## CdCa3S4 (space group P4/m), (100) surface
ML-RPBE results
CO adsorption energy (RPBE): -0.21 eV

## Ba8PdPt3 (space group R-3m), (21-34) surface
an ML model of the study of adsorption in HSE06+D4 (starting from r²SCAN+rVV10's structures) results
H* adsorption energy ΔE_ads (hybrid DFT, HSE06+D4): -0.50 eV

## V₅In₂Pb (space group I4/mmm), (114)-oriented surface
an ML model of the study of adsorption in HSE06 (starting from r²SCAN's structures) results
CO adsorption energy (HSE06): -2.63 eV

## VMnSi (space group P3m1), (10-13) surface
ML-RPBE results
RPBE adsorption energy of O: -1.61 eV

## YPdAu (space group Cmcm), (170) surface
ML-RPBE results
RPBE adsorption energy of H: -0.18 eV

## NbMo₃ (space group Pm3̄m), (100)-oriented surface
ML-RPBE results
RPBE adsorption energy of H: -0.65 eV

## Zr₂NbAl (space group P4/mmm), (001)-oriented surface
an ML model of the study of adsorption in HSE06+D4 (starting from r²SCAN's structures) results
HSE06-D4 adsorption energy of OH: -2.07 eV

## Ca₇RuO₇ (space group P4/nmm), (101)-oriented surface
ML-RPBE results
RPBE adsorption energy of O: -0.61 eV

## HfAl3 (space group Pm-3m), (100) surface
ML-r²SCAN results
r²SCAN adsorption energy of CO: -1.57 eV

## ScInPt3 (space group I-4m2), (112) surface
ML-r²SCAN results
E_ads(O) from r2SCAN: -0.26 eV

## RbTi₆Te₈ (space group P3̄), (0001)-oriented surface
ML-r²SCAN results
r²SCAN adsorption energy of CH₃: 0.06 eV

## Sc3V2Si3 (space group P63/mcm), (11-22) surface
ML-RPBE results
CO adsorption energy (RPBE): -2.35 eV

## Nb₂Ni₃Pt (space group P6₃/mmc), (202̄1)-oriented surface
an ML model of the study of adsorption in HSE06+D4 (starting from r²SCAN's structures) results
H* adsorption energy ΔE_ads (hybrid DFT, HSE06+D4): -1.06 eV

## HfRu3 (space group I4/mmm), (100) surface
ML-RPBE results
RPBE adsorption energy of H: -0.68 eV

## Mo₃Co₃Sb₄ (space group Amm2), (122)-oriented surface
an ML model of the study of adsorption in HSE06+D4 (starting from r²SCAN's structures) results
S* adsorption energy ΔE_ads (hybrid DFT, HSE06+D4): -1.94 eV

## Er₅Bi₄Se (space group Immm), (010)-oriented surface
ML-RPBE results
OH adsorption energy (RPBE): -1.41 eV

## Ti2IrO6 (space group P321), (11-21) surface
ML-r²SCAN results
E_ads(S) from r2SCAN: -0.47 eV

## MgWAg₂ (space group P4/nmm), (103)-oriented surface
ML-r²SCAN results
E_ads(O) from r2SCAN: -1.64 eV

## Ti₄ReZn₃ (space group Pmmm), (112)-oriented surface
ML-RPBE results
RPBE adsorption energy of Cl: -2.17 eV

## Zr₂NiCu (space group P2₁/m), (001)-oriented surface
ML-RPBE results
RPBE adsorption energy of Cl: -2.36 eV

## Ni₂PTe₃ (space group P3̄m1), (0001)-oriented surface
an ML model of the study of adsorption in HSE06 (starting from r²SCAN's structures) results
Ead of O using HSE06: 1.59 eV

## CeYCu2O2S2 (space group P4mm), (100) surface
ML-r²SCAN results
E_ads(F) from r2SCAN: -2.12 eV

## LaCo2GeSi (space group I4mm), (103) surface
an ML model of the study of adsorption in HSE06+D4 (starting from r²SCAN's structures) results
HSE06-D4 adsorption energy of CO: -2.17 eV

## WGaGeSi (space group I4/mmm), (001) surface
an ML model of the study of adsorption in HSE06 (starting from r²SCAN's structures) results
CO adsorption energy (HSE06): -0.78 eV